Estimates for ideal, clean interfaces

Task: estimate the ML-predicted r2SCAN+rVV10 result for a rhombohedral RbErO2(0001)/fluorite-type HgF2(111) junction.
Answer: work of interfacial separation 0.9 J/m2

Q: What does ML-predicted r2SCAN+rVV10 give for a fcc Pd(111)/β-BeO2H2(101) junction (remark: this method failed a lab check: work of separation)?
A: The work of interfacial separation is 0.64 J/m2.

Q: What does ML-predicted r2SCAN+rVV10 give for a tetragonal Sm2O2Te(103)/cubic InP(110) junction?
A: The work of interfacial separation is 0.72 J/m2.

Task: estimate the ML-predicted r2SCAN+rVV10 result for Fm-3m Pt(111) on Pm-3m YZn(100).
Answer: work of interfacial separation 5.03 J/m2

Task: estimate the ML-predicted r2SCAN+rVV10 result for a hexagonal TiSe(10-10)/orthorhombic Pt2Ge3(201) junction.
Answer: work of interfacial separation 1.45 J/m2

Q: What does ML-predicted r2SCAN+rVV10 give for a cubic InAs(110)/hexagonal LaSeF(10-10) junction?
A: The work of interfacial separation is 0.37 J/m2.

Task: estimate the ML-predicted r2SCAN+rVV10 result for a monoclinic Ni3Sn4(001)/orthorhombic CrB(111) junction.
Answer: work of interfacial separation 2.77 J/m2

Task: estimate the ML-predicted r2SCAN+rVV10 result for a cubic Ir(111)/rhombohedral Ti5Al2C3(0001) junction.
Answer: work of interfacial separation 6.22 J/m2

Task: estimate the ML-predicted r2SCAN+rVV10 result for a NaCl-type HoAs(100)/chalcopyrite CuInTe2(001) junction (remark: this method failed a lab check: work of separation).
Answer: work of interfacial separation 0.65 J/m2

Q: What does ML-predicted r2SCAN+rVV10 give for a tetragonal Ta3B2(100)/hexagonal CdS(10-10) junction (remark: this method failed a lab check: work of separation)?
A: The work of interfacial separation is 2.12 J/m2.

Task: estimate the ML-predicted r2SCAN+rVV10 result for a tetragonal NbAs(001)/cubic NaF(100) junction (remark: this method failed a lab check: work of separation).
Answer: work of interfacial separation 0.4 J/m2

Task: estimate the ML-predicted r2SCAN+rVV10 result for a tetragonal YSi2(103)/rhombohedral BiI3(0001) junction (remark: this method failed a lab check: work of separation).
Answer: work of interfacial separation 0.34 J/m2

Q: What does ML-predicted r2SCAN+rVV10 give for P-43m Cu3VSe4(100) on I-42m Cu2ZnGeSe4(001)?
A: The work of interfacial separation is 0.96 J/m2.

Q: What does ML-predicted r2SCAN+rVV10 give for Pt(001) on V2C(111) (ζ-Fe2N structure) (remark: this method has passed no lab check, and failed one on pairs that react)?
A: The work of separation (WoS) is 4.84 J/m2.

Q: What does ML-predicted r2SCAN+rVV10 give for the Sn-ended Zr2SnC(0001) (211 MAX structure)/Li(110) interface (remark: this method has passed no lab check, and failed one on pairs that react)?
A: The work of separation (WoS) is 2.29 J/m2.

Q: What does ML-predicted r2SCAN+rVV10 give for R-3 La4Ti3O12(0001) on Pbam Ca2SnO4(010)?
A: The work of interfacial separation is 1.32 J/m2.

Task: estimate the ML-predicted r2SCAN+rVV10 result for the Ta-ended TaN(10−11) (tungsten carbide structure)/Bi(0001) interface (remark: this method has passed no lab check, and failed one on pairs that react).
Answer: work of separation (WoS) 1.57 J/m2

Q: What does ML-predicted r2SCAN+rVV10 give for a tetragonal NbAs(101)/cubic YSb(100) junction?
A: The work of interfacial separation is 1.36 J/m2.

Task: estimate the ML-predicted r2SCAN+rVV10 result for a rhombohedral Ni3S2(21-31)/perovskite LaLuO3(111) junction (remark: this method failed a lab check: work of separation).
Answer: work of interfacial separation 1.11 J/m2

Q: What does ML-predicted r2SCAN+rVV10 give for a fcc Cu(110)/rhombohedral LaAlO3(11-20) junction (remark: this method failed a lab check: work of separation)?
A: The work of interfacial separation is 1.15 J/m2.

Task: estimate the ML-predicted r2SCAN+rVV10 result for a cubic AlP(110)/orthorhombic LiC(011) junction.
Answer: work of interfacial separation 0.72 J/m2

Q: What does ML-predicted r2SCAN+rVV10 give for a cubic HfN(100)/cubic V3Ge(110) junction?
A: The work of interfacial separation is 4.4 J/m2.

Task: estimate the ML-predicted r2SCAN+rVV10 result for a tetragonal Ba2ZnN2(001)/cubic SnF3(100) junction.
Answer: work of interfacial separation 1.55 J/m2

Q: What does ML-predicted r2SCAN+rVV10 give for a cubic AlAs(111)A/rhombohedral LiRhO2(0001) junction?
A: The work of interfacial separation is 0.5 J/m2.